# Properties predicted by machine learning for known or invented materials

Calculations on ZrVCu2 in Fm-3m with ML-r²SCAN yield a reflectance (550 nm) of 44.6 %.
Calculations on Ag2CdGeSe4 in Pna21 (at 300 K) with ML-r²SCAN yield a lattice thermal diffusivity of 0.280 mm²/s.
Calculations on trigonal SrMg2As2 (0001) on tetragonal MgF2 (110) with ML-r2SCAN+rVV10 yield a shortest distance across of 2.02 Å.
With ML-r²SCAN, we obtain for Y4Zr3O12 in P-1 a minimum lattice thermal conductivity of 1.49 W/(m K).
With ML-r²SCAN, we obtain for the (111) facet of TaMnSb in F-43m (from the bulk band edges) an electron affinity of 3.86 eV.
Calculations on In2CaOsO6 in P21/c with ML-r2SCAN shifted to the HSE06 gap yield a refractive index at 589 nm of 2.36.
Calculations on the neutral Hg vacancy in HgAu2Bi2 in P4/nmm (Hg-rich) with ML-r²SCAN yield a unrelaxed formation energy of 0.59 eV.
Calculations on Ta3GaB2 in P63/mmc with ML-r²SCAN yield a reflectance (dip in reflectance) of 44.6 %.
With ML-r2SCAN shifted to the HSE06 gap, we obtain for KAuF4 (potassium tetrafluoroaurate(III)) in I4/mcm an estimated onset above band gap of 0.482 eV.
With ML-r2SCAN+rVV10, we obtain for R3m InSe(0001) on I4/mmm BaO2(001) a shortest distance across of 3.13 Å.
Calculations on Al6OCl3 in C2/m with ML-r²SCAN yield a states at Fermi level of 0.153 per eV per atom.
With ML-r²SCAN, we obtain for Cs8In6Si7O26 in P1 a Young's modulus of 57 GPa.
Calculations on Mg5Ni6Zn in Cmmm with ML-r²SCAN yield a permittivity at 633 nm (ε2) of 13.3.
Calculations on orthorhombic BaCu2Se2 (at 300 K) with ML-r²SCAN yield a lattice thermal diffusivity of 0.50 mm²/s.
With ML-r2SCAN+U, we obtain for the (011) surface of Na2TiBr4 in Pbam (from the bulk band edges) an electron affinity of 2.41 eV.
Calculations on Sc3Al3NiSb2O15 in F222 (at 300 K) with ML-r2SCAN+U yield a lattice thermal conductivity (c) of 5.0 W/(m K).